formula & symmetry & method & Drude plasma frequency [eV] \\
\hline
Bi2SrAs2 & I4/mmm & ML-r²SCAN & 5.26 \\